Estimates for ideal, clean interfaces

## CuAu(101) on Ta-ended Ta2AlC(0001) (211 MAX structure)
ML-estimated r2SCAN+rVV10 results
remark: this method has passed no lab check, and failed one on pairs that react
reversible work per unit area to separate the interface into two free surfaces: 3.9 J/m2

## LaMg(111) on a Ta2AlC(0001) substrate
ML-estimated r2SCAN+rVV10 results
work per unit area to separate the interface into two free surfaces: 2.9 J/m2

## ThIr5(10-10) on an Au(111) substrate
ML-estimated r2SCAN+rVV10 results
work per unit area to separate the interface into two free surfaces: 3.2 J/m2

## K2S(110) on a ScPdSb(110) substrate
ML-estimated r2SCAN+rVV10 results
work per unit area to separate the interface into two free surfaces: 0.8 J/m2